The following values are all machine-learning estimates of the named functional's results, rather than calculations or measurements. Some random noise has been added.

Note on the defect in Si-I made by adding an interstitial W atom to a vacancy whose nearest neighbours include three Mg: neutral-interstitial binding energy with surrogate HSE06 hybrid DFT is 1.7 eV.
When a platinum interstitial defect adjacent to a substitutional sulfur impurity in Ge is treated with surrogate HSE06 hybrid DFT, the binding energy of the complex (neutral pair from neutral constituents, positive if bound) is 0.81 eV.
The surrogate r2SCAN meta-GGA prediction for the solute segregation energy (energy with the dopant at its preferred interface site less that with it in the semiconductor) of the Cl_i defect located at the Si(001)/GdSi2 boundary (remark: an idealized interface) is -5.95 eV.
Based on surrogate HSE06 hybrid DFT, the binding energy of the complex (positive if bound) for neutral defects for the Al_Zr-Na_Zr associate in monoclinic HfZrO4 (HZO) (Pc, chemically ordered alloy) is estimated at 0.13 eV.
For the complex binding energy for neutral pair from neutral constituents (isolated defects minus complex) of the H-Se pair (H_i–Se_Si) in diamond cubic silicon, surrogate HSE06 hybrid DFT yields 1.3 eV.
At the surrogate r2SCAN meta-GGA level, the segregation energy (minimum dopant energy over interface sites minus its energy within the semiconductor) for a single Cr interstitial at the junction of Hf5Si3 and SiGe(110) (remark: an idealized interface) is -2.03 eV.
The predicted E_bind for neutral pair from neutral constituents (isolated defects minus complex) for the complex formed by a scandium-for-tungsten substitution and interstitial vanadium in 2H-tungsten(IV) selenide, using surrogate HSE06 hybrid DFT, is about 2.09 eV.
Note on one Be atom in place of a host Ge atom located at the Ge(111)/Al (fcc) boundary (remark: an idealized interface): bulk-to-interface segregation energy with surrogate r2SCAN meta-GGA is about -0.8 eV.
The segregation energy (final minus initial energy as the dopant leaves the semiconductor interior for the best interface site) that surrogate r2SCAN meta-GGA assigns to an interstitial W atom sitting between the Ti3Cu4 film and the Si(001) surface (remark: an idealized interface) is -2.9 eV.
Question: For a film of Bi(0001) on Al2O3(0001) (corundum structure) with 11.0 atoms of Cl per square nanometre at the interface (remark: not checked against measurements), what is the work of separation in surrogate r2SCAN meta-GGA? Answer: 0.4 J m-2.
Surrogate r2SCAN meta-GGA puts the segregation energy (dopant energy at the best interface site minus that inside the semiconductor) for the C49-TiSi2/SiGe(001) heterointerface hosting the Mn interstitial (remark: an idealized interface) at about -1.8 eV.
For the complex formed by Co incorporated on the Zn sublattice and Pt incorporated on the Zn sublattice (Co_{Zn}–Pt_{Zn}) in zincblende ZnSe (F-43m), the complex binding energy for neutral pair from neutral constituents (> 0 is attractive) expected from surrogate HSE06 hybrid DFT is 1.2 eV.
The binding energy of the complex for neutral pair from neutral constituents (positive if bound) that surrogate HSE06 hybrid DFT assigns to a Pd_Sn-Au_i pair in tetragonal SnO is about 1.2 eV.
Density functional theory with surrogate HSE06 hybrid DFT puts the trap binding energy (last interstitial only, all species neutral, positive if trapped) for the complex formed when an interstitial N atom joins a monovacancy with two In substituted in its first shell in diamond cubic silicon at 3.9 eV.
Modelling the Sc–H complex (Sc<sub>Ge</sub>–H<sub>i</sub>) in zinc-blende Si<sub>0.5</sub>Ge<sub>0.5</sub> (chemically ordered alloy) with surrogate HSE06 hybrid DFT, one finds that the binding energy of the complex (positive if bound) for neutral pair from neutral constituents is about 1.6 eV.
Entry for a Nb–Cr defect pair (Nb_i–Cr_Al) in rhombohedral LAO (R-3c, rhombohedral): surrogate HSE06 hybrid DFT E_b for neutral pair from neutral constituents (> 0 is attractive) = 2.18 eV.
